Learned estimates of DFT results for real and hypothetical materials (not simulated directly)

With ML-r2SCAN+rVV10, we obtain for Be1 Li1 Na1 S2 (P3m1, trigonal) a bulk over shear modulus of 1.6.